A fitted model's guesses (not calculations):

With ML-r2SCAN+rVV10, we obtain for Si₆₈Te₃₂ glass (remark: a learned potential made the glass) an average coordination number of 3.3.
With ML-r2SCAN, we obtain for W₅₄Ni₂₃Ir₁₃B₁₀ glass (remark: a learned potential made the glass) an average coordination number of 12.1.
With ML-r2SCAN+rVV10, we obtain for amorphous Ta7Ge6S87 (remark: a learned potential made the glass) an average coordination number of 2.4.
Calculations on Si₃₈C₃₅W₁₆H₁₁ glass (2.253 g/cc) with ML-r2SCAN+rVV10 (remark: a learned potential made the glass; the potential biases the coordination) yield an average coordination number of 4.1.
With ML-r2SCAN, we obtain for Ni₄₃W₄₀B₁₇ glass (remark: a learned potential made the glass) an average coordination number of 12.0.
Calculations on amorphous Mg16Se84 with ML-r2SCAN+rVV10 (remark: a learned potential made the glass) yield an average coordination number of 2.7.
Calculations on amorphous S6Se94 with ML-r2SCAN+rVV10 (remark: a learned potential made the glass) yield an average coordination number of 2.1.
With ML-r2SCAN, we obtain for amorphous Co68P32 (remark: a learned potential made the glass) an average coordination number of 11.3.
With ML-r2SCAN, we obtain for amorphous Co75B16C9 (remark: a learned potential made the glass) an average coordination number of 11.7.
With ML-r2SCAN, we obtain for Mn₈₅B₁₁Cr₂Si₂ glass (remark: a learned potential made the glass) an average coordination number of 11.7.
Calculations on amorphous Fe43B24La33 with ML-r2SCAN (remark: a learned potential made the glass) yield an average coordination number of 10.6.
With ML-r2SCAN+rVV10, we obtain for Se₄₈As₂₁Ga₂₁Ag₁₀ glass (remark: a learned potential made the glass) an average coordination number of 3.3.
With ML-r2SCAN+rVV10, we obtain for Te₇₅Se₁₄Sb₁₁ glass (remark: a learned potential made the glass) an average coordination number of 2.4.
Calculations on Se₈₅As₁₂Zn₃ glass with ML-r2SCAN+rVV10 (remark: a learned potential made the glass) yield an average coordination number of 2.2.
With ML-r2SCAN, we obtain for Ca₅₆Co₃₃Lu₁₁ glass (remark: a learned potential made the glass) an average coordination number of 11.7.
With ML-r2SCAN, we obtain for Fe₇₃Nb₁₆Al₁₁ glass (remark: a learned potential made the glass) an average coordination number of 12.7.